Learned estimates of DFT results (not calculations):

When a Te-on-Sb antisite defect (TeSb) in CdGaSbTe in R3m, no. 160 is calculated with ML-DFT-HSE06 (remark: further charges may be stable), the transition level above valence band (+1/0) is 0.81 eV.

When the (0001) AgGeSbS surface in R3m, no. 160 is calculated with ML-BEEF-vdW, on RPBE's structures, the adsorption energy of HCOO by BEEF-vdW is -0.42 eV.